Machine-learning estimates for possibly hypothetical materials (not simulated directly).

Compound, Space group, System, Method, Remark, Result
trigonal F6IrLiNa, No. 163, -, ML-hybrid DFT (HSE06), -, estimated E_gap 2.06 eV
monoclinic Ga2MnPd3, No. 10, -, ML-DFT (r2SCAN), -, bare plasma frequency ω_pl 4.18 eV
Y5Si2Ge3Se15, P-1, (110) surface, ML-r2SCAN+rVV10, -, ionization potential (IP) 5.47 eV
"amorphous Te-Sc-Al (16 at.% Sc and 5 at.% Al, balance Te)", -, -, ML-DFT (r2SCAN), a learned potential made the glass, ε(0) 27.0
tetragonal ClO4TmYb2, No. 123, -, ML-hybrid DFT (HSE06), 4f levels left out, estimated E_gap 4.34 eV
In0.1875Al0.8125As0.75P0.25/InSb0.3125As0.6875 heterojunction on a (110) InAs0.3125P0.6875 substrate, -, -, ML-HSE06 + spin-orbit coupling, this method failed a lab check, valence band offset (In0.1875Al0.8125As0.75P0.25 relative to InAs0.6875Sb0.3125) -0.88 eV
tetragonal Pt2TiV, No. 123, -, ML-DFT (r2SCAN), -, estimated E_gap 0.00 eV
orthorhombic BiSbV6, No. 69, -, ML-DFT (r2SCAN), -, estimated E_gap 0.00 eV
tetragonal BiCr2Yb2, No. 127, -, ML-DFT (r2SCAN), -, enthalpy of formation -0.22 eV atom⁻¹
LaGaO3/KSbO3 heterojunction on a (001) SrTiO3 substrate, -, -, an ML model of a dielectric-dependent hybrid + spin-orbit coupling, this method failed a lab check, valence band offset (LaGaO3 relative to KSbO3) 0.32 eV
monoclinic In3Ir2Sr2, No. 12, -, ML-DFT (r2SCAN), -, bare plasma frequency ω_pl 3.37 eV
"crystalline CdN/amorphous ZrO2 interface, with 7 interfacial O atoms per nm²", -, -, ML-DFT (r2SCAN), a learned potential made the glass; this method failed a lab check, "effective gate work function φ_m,eff 5.06 eV"
SrYF5, C2/c, "Tm on Y's site, in the growth that favours it most", ML-r2SCAN with HSE06 band edges, further charges may be stable, formation energy with the Fermi level at midgap -0.03 eV
tetragonal In8Pb2Tl, No. 139, -, ML-DFT-PBEsol, -, G 6.5 GPa
rhombohedral Al2Ba3O3Sn2, No. 155, -, ML-DFT (r2SCAN), -, G 28.3 GPa
monoclinic AmBa6Mg2O9Se, No. 4, -, ML-DFT (r2SCAN), -, static dielectric constant 19.6
rhombohedral Na7PdW14, No. 160, -, ML-DFT (r2SCAN), -, G 32.6 GPa
tetragonal Ga4InMg2, No. 139, -, ML-DFT (r2SCAN), -, K_0 57 GPa
(113) tetragonal S4Si surface, No. 116, -, ML-r2SCAN+rVV10, -, ionization potential (IP) 5.99 eV
Si with an amorphous Hf0.9Be0.1O1.9 overlayer, -, -, ML-r2SCAN with hybrid band edges, a learned potential made the glass; this method failed a lab check, electron injection barrier 1.58 eV
Zn0.375Mg0.625S0.5625Te0.4375/GaSb0.5As0.5 heterojunction on a (001) InP substrate, -, -, ML-HSE06 + spin-orbit coupling, this method failed a lab check, valence band offset (Zn0.375Mg0.625S0.5625Te0.4375 relative to GaAs0.5Sb0.5) -1.23 eV
tetragonal AgCu2S4Sb, No. 121, nitrogen substitutional on sulfur, ML-r2SCAN with HSE06 band edges, further charges may be stable, acceptor level (0/1-) above E_v 0.14 eV
CdSe, P3m1, Al on Cd's site, ML-hybrid DFT (HSE06), further charges may be stable, donor level (1+/0) above E_v 1.52 eV
triclinic C13H14S2, No. 2, -, ML-r2SCAN+rVV10, -, m_h 5.1 m_e